- hexagonal SrPd$_5$(0001) contact on tetragonal SrCu$_2$O$_2$(100): ML-r2SCAN+rVV10 with HSE06 band edges (remark: this method failed a lab check) hole injection barrier 1.3 eV
- β-Ta$_2$N(10-10) contact on tetragonal BaTe$_3$(100): ML-r2SCAN+rVV10 with HSE06 band edges (remark: this method failed a lab check) hole injection barrier 0.7 eV
- MAX-phase Ti$_2$AlN(0001) contact on cubic BaF$_2$(111): ML-r2SCAN+rVV10 with HSE06 band edges (remark: this method failed a lab check) hole injection barrier 7.1 eV
- C15 ZrW$_2$(111) contact on orthorhombic AgCu$_2$PS$_4$(010): ML-r2SCAN+rVV10 with HSE06 band edges (remark: this method failed a lab check) hole injection barrier 0.8 eV
- orthorhombic TiGe$_2$(111) contact on cubic SrF$_2$(110): ML-r2SCAN+rVV10 with HSE06 band edges (remark: this method failed a lab check) hole injection barrier 5.5 eV
- hexagonal Tm(0001) contact on hexagonal CuScO$_2$(11-20): ML-r2SCAN+rVV10 with HSE06 band edges (remark: this method failed a lab check; 4f levels left out) hole injection barrier 2.5 eV
- tetragonal Sn(110) contact on 6H SiC(10-10): ML-r2SCAN+rVV10 with HSE06 band edges (remark: this method failed a lab check) hole injection barrier 1.5 eV
- fcc Pd(110) contact on cubic La$_2$O$_3$(110): ML-r2SCAN+rVV10 with HSE06 band edges (remark: this method failed a lab check) hole injection barrier 2.7 eV
- cubic ZrN(100) contact on hexagonal MoS$_2$(0001): ML-r2SCAN+rVV10 with HSE06 band edges (remark: this method failed a lab check) hole injection barrier 1.1 eV
- tetragonal FePt(100) contact on orthorhombic Ba$_2$ZnSb$_2$(010): ML-r2SCAN+rVV10 with HSE06 band edges (remark: this method failed a lab check) hole injection barrier 0.4 eV
- CsCl-type NdCd(110) contact on tetragonal BaO$_2$(001): ML-r2SCAN+rVV10 with HSE06 band edges (remark: this method failed a lab check; 4f levels left out) hole injection barrier 2.8 eV
- Pm-3m Pd3Sn(111) on Pnma LaGaO3(110): ML-r2SCAN+rVV10 with HSE06 band edges (remark: this method failed a lab check) hole injection barrier 2.8 eV
- hexagonal VB$_2$(10-11) contact on orthorhombic Ag$_2$GeS$_3$(100): ML-r2SCAN+rVV10 with HSE06 band edges (remark: this method failed a lab check) hole injection barrier 1.2 eV
- cubic Mo$_3$Ge(100) contact on orthorhombic Ca$_3$VN$_3$(010): ML-r2SCAN+rVV10 with HSE06 band edges (remark: this method failed a lab check) hole injection barrier 1.2 eV
- hexagonal MnAs(10-10) contact on c-BN(110): ML-r2SCAN+rVV10 with HSE06 band edges (remark: this method failed a lab check) hole injection barrier 2.9 eV
- R-3c Ti2O3(01-12) on P42/mnm SnO2(100), fit 3: ML-r2SCAN+rVV10 with HSE06 band edges (remark: this method failed a lab check) hole injection barrier 3.4 eV
- cubic DyH$_2$(111) contact on cubic La$_2$Hf$_2$O$_7$(110): ML-r2SCAN+rVV10 with HSE06 band edges (remark: this method failed a lab check; 4f levels left out) hole injection barrier 4.4 eV
- monoclinic NbSb$_2$(001) contact on cubic Mg$_3$NF$_3$(100): ML-r2SCAN+rVV10 with HSE06 band edges (remark: this method failed a lab check) hole injection barrier 3.7 eV
- cubic Pd$_3$Sn(100) contact on defect chalcopyrite ZnAl$_2$Se$_4$(100): ML-r2SCAN+rVV10 with HSE06 band edges (remark: this method failed a lab check) hole injection barrier 1.3 eV
- bcc Ta(110) contact on tetragonal PrSF(001): ML-r2SCAN+rVV10 with HSE06 band edges (remark: this method failed a lab check; 4f levels left out) hole injection barrier 2.4 eV
- tetragonal Ta$_2$Ni(110) contact on rhombohedral CdCl$_2$(0001): ML-r2SCAN+rVV10 with HSE06 band edges (remark: this method failed a lab check) hole injection barrier 4.5 eV
- rutile IrO$_2$(100) contact on cubic GaSb(110): ML-r2SCAN+rVV10 with HSE06 band edges (remark: this method failed a lab check) hole injection barrier 0.1 eV
- fcc Cu(111) contact on monoclinic Lu$_2$SiO$_5$(20-1): ML-r2SCAN+rVV10 with HSE06 band edges (remark: this method failed a lab check) hole injection barrier 3.8 eV
- Fm-3m Pt(100) on Cmcm Ta3N5(001): ML-r2SCAN+rVV10 with HSE06 band edges (remark: this method failed a lab check) hole injection barrier 1.4 eV